# Estimates from a network trained on simulations (not calculations)

ML-HSE06 with spin–orbit coupling predicts that Si/Si0.75Ge0.25 on Si0.03Ge0.97(001) (remark: this method failed a lab check) has a hole barrier from Si into Si0.75Ge0.25 of -0.11 eV.
ML-r²SCAN gives Sc3Si29Ni7B6 in Pna21 a bulk modulus of 137 GPa.
ML-r²SCAN gives Sr2Al7Pt2Au2 in P-3m1 a resistivity ρ at 300 K of 15.0 μΩ·cm.
ML-r2SCAN with hybrid band edges predicts that amorphous Sc0.8Lu0.2O1.5 on GaN (remark: a learned potential made the glass; this method failed a lab check) has a ΔEc (Sc0.8Lu0.2O1.5 relative to GaN) of 1.66 eV.
an ML model of a learned potential gives amorphous Si50Sr28Ta22 oxide a mass density ρm of 4.24 g/cc.
ML-r²SCAN predicts that a solid solution of niobium in aluminum at a temperature of 650 K has a ΔG_seg (bulk → GB) of -0.37 eV.
ML-r²SCAN gives the Zr6FeAl2/ZnSe(001) metal-semiconductor junction an areal energy density of the interface of -0.44 J m⁻².
ML-r2SCAN+rVV10 gives the (0001) surface of Nb2NSn2 in R-3m a γ_surf of 0.47 J m⁻².
ML-r²SCAN predicts that a neutral Te vacancy in CsTeF5 in Pbcm (Te-rich) has a formation energy of 7.62 eV.
ML-r2SCAN+rVV10 with HSE06 band edges gives a P6/mmm ScB2(0001) contact on P4/nmm BiOI(001) (remark: this method failed a lab check) an n-type barrier height of -0.61 eV.
ML-r2SCAN+U gives Sr5Ta2O10 in P21 a bulk modulus of 97 GPa.
ML-r2SCAN+rVV10 gives melt-quenched amorphous La25Zr19S56 (at.%) (remark: a learned potential made the glass) a tensile modulus of 65 GPa.
ML-r2SCAN+rVV10 predicts that the Pm-3n Mo3Ga(110)/Pm-3m FeCo(110) interface (remark: this method failed a lab check) has a work of separation of 4.76 J m⁻².
ML-r²SCAN predicts that BaCa4La2Ag2Pt(11-20) surface in R3m has an electron work function of 2.67 eV.
ML-HSE gives ordered Ba0.5Ca0.5YF5 in Cc a predicted electronic band gap of 9.47 eV.
ML-r²SCAN gives Sr4Zn10Cu5 in P4mm a predicted electronic band gap of 0.00 eV.
ML-r²SCAN gives Ag4WS3O4 in P-1 an ε∞ (r2SCAN) of 6.63.
ML-r²SCAN gives Au2HfNbRu4(11-20) surface in R-3m an electron work function of 4.66 eV.
ML-r²SCAN gives SrGa2Zn in Pmma a formation energy of -0.41 eV/atom.
ML-HSE gives Hg3SbO4(BO3) in Pna21 a high-frequency dielectric constant ε∞ of 4.19.
ML-r²SCAN predicts that SrRh2Ge2 in C2/m has a predicted electronic band gap of 0.00 eV.
an ML model of the study of adsorption in HSE06+D4 (starting from r2SCAN's structures) predicts that the (100) surface of LiMn4C3 in P4/mmm has a HSE06+D4 adsorption energy of hydrogen of -0.80 eV.
ML-r²SCAN predicts that CsSc(SO4)2 in P21/c has a bulk modulus of 28.4 GPa.
ML-r2SCAN with HSE06's shift predicts that melt-quenched amorphous (Y2O3)0.364(HfO2)0.571(Al2O3)0.064 (remark: a learned potential made the glass; this method failed a lab check) has a predicted E_Tauc of 5.52 eV.